Estimates only: a machine-learned model predicted what each named method would give, and no value below is a calculation or measurement. Some random noise has been added.

For the binding energy (positive if they attract) (between neutral defects) of a Li-on-Ge substitution next to a Nb-on-Ge substitution (LiGe–NbGe) in quartz-type GeO2, ML-DFT-HSE06 yields 4.6 eV.
In the case of the Ca(111)/Sc₂O₃(110) junction incorporating 13.2 atoms/nm² of H (remark: this method failed a lab check: a work of adhesion's change between two substrates), the relaxed work of separation (impurity left on the energetically preferred surface) from ML-r²SCAN+rVV10 is 1.3 J m⁻².
The ML-DFT-r2SCAN data give the energy of segregation (dopant at the optimal interface site minus dopant in the semiconductor) for the Mo₃Si/Si(110) heterointerface hosting a single Mn interstitial (remark: an idealized interface) as -3.45 eV.
Going by ML-DFT-r2SCAN, the interface segregation energy (referenced to the dopant inside the semiconductor, negative if the best interface site attracts it) for substitutional B at the buried interface of Rh₂Si-covered Si(110) (remark: an idealized interface) should be -0.6 eV.
In the case of the N interstitial at an interface site in the Ca₅Ge₃/Si(001) stack (remark: an idealized interface), the dopant segregation energy from ML-DFT-r2SCAN is -2.3 eV.
If ML-DFT-HSE06 is used for the P–Br complex (P_{O}–Br_{O}) in rutile germanium oxide, the resulting binding energy (positive if they attract) (between neutral defects) is about 2.4 eV.
